Estimates, from a fitted model

Columns: ML-estimated band-gap energy [eV]; ML-estimated thermal conductivity [W/(m K)]; ML-estimated melting point [kelvins]
BaPt(NO3)4 2.93, 1.44, 637
cubic NaCl0.95F0.05 (Fm-3m) 8.37, 4.83, 1028
Sr2ErSbO6 4.09, 2.80, 2457
GdSeBrO3 (P-1) 4.65, 1.66, 1245
AgAl0.14Ga0.86O2 2.61, 4.04, 1555
thallium(I) triiodide 1.46, 0.444, 487
MgZn6TeRu9Se24 0.66, 1.75, 1264
Na1.97Ag0.03RuS3 0.72, 1.85, 932
BaKF3 10.03, 2.42, 1324
KBaAl5O9 5.84, 2.68, 2002
Mg0.6Ni0.4TiO3 2.89, 3.80, 1929
tetragonal CdSnP1.51N0.49 (I-42d) 0.82, 4.46, 1051
NaTl2InGa2Se6 2.01, 0.422, 902
Cd0.79Ga0.21O 2.46, 5.1, 1612
Zn0.9Cd0.1Ga2Te4 1.67, 2.80, 1134
Nb2O11P2Sr 3.46, 2.06, 1533
AlFeGdO9Sb2 2.56, 3.31, 1694
MgV2NiO7 2.14, 3.27, 1434
Ba2.82Ge4F0.18 0.62, 0.70, 1238
RbHgBiSe3 1.36, 0.356, 878
Zr2Se5 1.04, 3.56, 1557
PdFS 1.53, 8.2, 874
SrTb2PtO5 2.86, 2.09, 2361
La3Lu0.97As0.03Se6 1.33, 0.91, 1857